Task: estimate the ML-r2SCAN result for hexagonal Pd3Al2Th2Y2 (P-62m, #189).
Answer: bulk modulus K 90 GPa

Task: estimate the ML-r²SCAN+rVV10 with HSE06 band edges result for the Hf5Te4(100)/Th3Sb4(110) contact (remark: this method failed a lab check).
Answer: n-SBH -0.16 eV

Q: What does ML-r²SCAN+rVV10 give for Ba2NF(10-14) grown on AlSb(100) (remark: this method failed a lab check)?
A: The ideal work of separation (W_sep) is 1.41 J/m2.

Task: estimate the ML-PBEsol + SOC result for cubic Ga2PtBi (Fm-3m, #225).
Answer: electron-phonon resistivity at 300 K 27.6 uOhm cm

Q: What does ML-r²SCAN+rVV10 give for the Al(111)/YF3(001) interface (remark: this method failed a lab check)?
A: The separation work is 0.56 J/m2.

Task: estimate the ML-DD-RSH-CAM result for the H interstitial in rhombohedral WY6O12 (R-3, #148) (remark: further charges may be stable).
Answer: transition level ε(+/0) measured from the VBM 4.31 eV

Q: What does ML-r²SCAN+rVV10 with HSE06 band edges give for the ThN(100)/NdCuS2(011) contact (remark: this method failed a lab check; 4f levels left out)?
A: The n-SBH is 0.23 eV.

Q: What does ML-r2SCAN give for a-SiO2/a-HfO2 (oxide layer: 50% Nb + 50% P) (remark: a learned potential made the glass; this method failed a lab check; the HfO2 is largely crystalline)?
A: The threshold voltage shift is -0.383 V.

Q: What does ML-r²SCAN+rVV10 give for the Bi(0001)/W2C(101) interface (remark: this method failed a lab check)?
A: The separation work is 1.67 J/m2.

Task: estimate the ML-r²SCAN+rVV10 result for amorphous (HfO2)0.87(Al2O3)0.113(La2O3)0.017 (remark: a learned potential made the glass).
Answer: E-modulus 149 GPa

Task: estimate the ML-r2SCAN result for a neutral vacant Ga site in orthorhombic Ga8Au3La3 (Immm, #71) (Ga-rich).
Answer: E_f 0.77 eV

Q: What does ML-r²SCAN+rVV10 give for BaGe2 (Pnma)?
A: The modulus of rigidity (G) is 19.8 GPa.